All results below come from a machine-learned surrogate that estimates what the named method would give; none is a calculation or measurement. Some random noise has been added.

The estimated HSE06 value of the complex binding energy (neutral defects, isolated defects minus complex) for a Fe interstitial defect next to a S interstitial defect in diamond cubic silicon (#227) is about 1.45 eV.
Turning to a single Ni interstitial located at the Ge(111)/Er5Si3 (Mn5Si3 type) boundary (remark: an idealized interface), the estimated r2SCAN energy of segregation (dopant at the optimal interface site minus dopant in the semiconductor) amounts to about -2.2 eV.
The estimated r2SCAN data give the solute segregation energy (energy with the dopant at its preferred interface site less that with it in the semiconductor) for the vanadium interstitial at the boundary between Ge(110) and a film of PtSi (remark: an idealized interface) as -2.8 eV.
In this work, the relaxed film-substrate work of separation for Nb(110) on LiYF4(101) with 4.4e14 atoms/cm² of B trapped beneath the film (remark: this method failed a lab check: a work of adhesion's change between two substrates) at the estimated r2SCAN+rVV10 level is 0.66 J m-2.
Note on the (Niᵢ–Au_Si) defect complex in Si-I: binding energy E_b (neutral defects, isolated defects minus complex) with estimated HSE06 is about 1.3 eV.
What does estimated r2SCAN give for the interfacial dopant segregation energy of S at a site normally held by Si at the Si(111) face beneath a layer of ScZn12 (remark: an idealized interface)? -1.29 eV.
What does estimated HSE06 give for the binding energy (positive if they attract) (between neutral defects) of a defect pair of a Si vacancy defect and a Li interstitial in 3C-CSi (No. 216)? 4.31 eV.
Q: What is the estimated HSE06 binding energy (positive if they attract) (between neutral defects) for the Te-Mn pair (Te<sub>Si</sub>–Mn<sub>Si</sub>) in Si (elemental silicon)? A: 2.62 eV.
Method: estimated HSE06; property: binding energy (positive if they attract) (between neutral defects); structure: the bismuth–carbon complex (Bi_Ge–C_Ge) in zinc-blende Si0.5Ge0.5 (ordered alloy); value: 0.54 eV.
With exchange and correlation described by estimated HSE06, the binding energy E_b for neutral defects (positive means attraction) for the Ga_B-Bᵢ associate in zinc-blende BAs is 1.11 eV.
Applied to Nb at an interstitial site placed at the Au (fcc)-on-Si(100) interface (remark: an idealized interface), estimated r2SCAN gives the segregation energy as -0.9 eV.
The entry for a nearest-neighbor Ru_i–Be_Ge pair in zincblende Si0.5Ge0.5 (an ordered alloy) records the estimated HSE06 pairing energy (neutral defects, > 0 is attractive) as 2.5 eV.
For B_Zr-Ta_Zr in baddeleyite (ZrO2), the binding energy E_b for neutral defects (positive means attraction) expected from estimated HSE06 is 4.1 eV.
[estimated r2SCAN] The interfacial segregation energy (energy at the preferred interface site, taking the semiconductor interior as zero) for the Ni_i defect where Ta meets Ge(111) (remark: an idealized interface) is about -1.6 eV.
